Machine-learning estimates, not calculations

According to ML-estimated r2SCAN+rVV10, K<sub>2</sub>S(111) (Fm-3m) grown on Ga<sub>2</sub>O<sub>3</sub>(10-11) (R-3c) has an ideal work of separation of 1.41 J/m^2.
According to ML-estimated r2SCAN+rVV10, IrSi(011) (Pnma) grown on HoHg(111) (Pm-3m) has an ideal work of separation of 3.05 J/m^2.
According to ML-estimated r2SCAN+rVV10, Nb(110) (Im-3m) grown on TiH<sub>2</sub>(112) (I4/mmm) has an ideal work of separation of 2.91 J/m^2.
According to ML-estimated r2SCAN+rVV10, HoRh(111) (Pm-3m) grown on Ta<sub>4</sub>N<sub>5</sub>(100) (I4/m) has an ideal work of separation of 3.23 J/m^2.
According to ML-estimated r2SCAN+rVV10, Ir(111) (Fm-3m) grown on K<sub>2</sub>S<sub>3</sub>(110) (Cmc2<sub>1</sub>) (remark: this method failed a lab check: work of separation) has an ideal work of separation of 1.21 J/m^2.
According to ML-estimated r2SCAN+rVV10, TbN(100) (Fm-3m) grown on Ca<sub>2</sub>Ta<sub>2</sub>O<sub>7</sub>(100) (Fd-3m) has an ideal work of separation of 1.15 J/m^2.
At the ML-estimated r2SCAN+rVV10 level, Ru(0001) on CaWO<sub>4</sub>(001) (remark: this method failed a lab check: a work of adhesion's change between two substrates) shows an ideal work of separation of 0.94 J/m^2.
At the ML-estimated r2SCAN+rVV10 level, SrTl(100) (Pm-3m) grown on TlErS<sub>2</sub>(0001) (R-3m) (remark: this method failed a lab check: work of separation) shows an ideal work of separation of 1.01 J/m^2.
At the ML-estimated r2SCAN+rVV10 level, Tc(0001) (P6<sub>3</sub>/mmc) grown on Nb<sub>3</sub>Au(110) (Pm-3n) shows an ideal work of separation of 4.91 J/m^2.
At the ML-estimated r2SCAN+rVV10 level, Pd<sub>20</sub>Te<sub>7</sub>(01-12) (R-3) grown on PtP<sub>2</sub>(110) (Pa-3) (remark: this method failed a lab check: work of separation) shows an ideal work of separation of 2.28 J/m^2.
According to ML-estimated r2SCAN+rVV10, Er(0001) (P6<sub>3</sub>/mmc) grown on FeGa<sub>3</sub>(101) (P4<sub>2</sub>/mnm) (remark: this method failed a lab check: work of separation) has an ideal work of separation of 3.19 J/m^2.
At the ML-estimated r2SCAN+rVV10 level, Ta<sub>2</sub>Si(112) (I4/mcm) grown on LiPb(11-20) (R-3m) shows an ideal work of separation of 2.06 J/m^2.